# Properties predicted by machine learning for materials that may not exist (not simulated directly)

ML-r2SCAN run on CdBaS2 (I-42d) finished: elastic constant (C33) = 56 GPa
ML-r2SCAN run on Be6AlGa3N8 (P2_1/m) finished: mean phonon frequency = 547 cm-1
ML-r2SCAN run on InAl23 (Pm-3n) finished: mean sound speed = 3.59 km/s
ML-r2SCAN+rVV10 run on CsRbBaAt2IBr (P-1) finished: estimated band gap with spin-orbit coupling = 3.19 eV
ML-r2SCAN+SOC run on ZrNF (Pmmn) finished: valence spin splitting = 0.00 meV
ML-r2SCAN run on SrGeN2 (100) surface (Pna2_1) finished: estimated gap at face = 1.57 eV
ML-r2SCAN run on LaPd3 (Pm-3m) finished: cohesive energy = 4.89 eV/atom
ML-r2SCAN run on Ti2Zn2Al (P4/m) finished: hydrostatic bulk modulus = 116 GPa